These calculated values have been blurred a little, so none is exact.

Using approximate r²SCAN+rVV10 with HSE06 band edges, we find that the ΔEc (PbZrO₃ relative to BaMoO₄) for the antiferroelectric PbZrO₃(011)/tetragonal BaMoO₄(101) heterojunction is -0.85 eV.
As for Cd in place of Al, Ga or In at the interface of In0.5Al0.5As on In0.5Ga0.5As(001) (1.44×10¹⁴ per cm²), the bulk-to-interface segregation energy ΔE_seg (In₀.₅Al₀.₅As bulk reference) with approximate DFT-HSE06 comes out at about -0.1 eV.
Q: What is the approximate DFT-r2SCAN ΔG_seg (bulk → GB) for tantalum in palladium at 600 K? A: about -0.07 eV.
The entry for S for Si in plane 1 (site 2, with 4 Si as neighbours) at a contact of amorphous Ti0.33Si0.67 on Si, sample 4 records the approximate r²SCAN (VASP, relaxed) E_seg relative to the bulk as -1.35 eV.
We consider WS2 on GaSe, for which the approximate r²SCAN+rVV10 with HSE06 band edges ΔEc (WS₂ relative to GaSe) is about -0.7 eV.
The ΔEv (HfO₂ relative to Ag₂O₃) obtained with approximate r²SCAN+rVV10 with HSE06 band edges for the t-HfO₂(001)/orthorhombic Ag₂O₃(010) heterojunction is about -0.36 eV.
The value we adopt for the approximate PBE0 ε(1+/0) − Ev of Nb on Hf's site next to Sn on Hf's site in monoclinic HfO2 (P21/c) is about 4.1 eV.
With the approximate DFT-r2SCAN functional, the ε(0/2-) − Ev for As on Si's site next to Ga on Si's site in alpha-quartz SiO2 (P3221) works out to 4.51 eV.
The value we adopt for the approximate DFT-HSE06 metastable Ec − ε(1-/2-) of Ge on Ga's site next to a vacancy of Ga in β-Ga2O3 (C2/m) is about 2.85 eV.
Here the Ea for diffusion for vacancy-mediated nickel diffusion on the tantalum sublattice in bcc Ta is given by approximate DFT-r2SCAN as 4.0 eV.
Method: approximate DFT-r2SCAN; property: minimum segregation energy; structure: gold in tungsten at 450 K; value: about -2.31 eV.
Checked the approximate HSE06 (VASP, unrelaxed, k points: 2) ΔΦBn for Ga_Si at the a-Ti₀.₃₃(Si,Ge)0.67/Si₀.₅Ge₀.₅ contact (sample 4, plane 3, site 2, neighbours: 1 Ge, 3 Si) and got 0.54 eV.
The approximate r²SCAN+rVV10 number for the work of separation without relaxation of HfSe₂ monolayer supported on Cu(100) is 0.98 J/m^2.
Q: What is the approximate DFT-HSE06 metastable Ec − ε(0/1-) for a tin–vacancy defect pair (Sn_Ga–V_Ga) in monoclinic InGaZnO₄ (#10, ordered arrangement of the alloy atoms)? A: 2.0 eV.
